According to ML-r2SCAN, ScMg2Al3 (P-4n2) has a ρλ product along the best axis of 13.2 ×10⁻¹⁶ Ω m².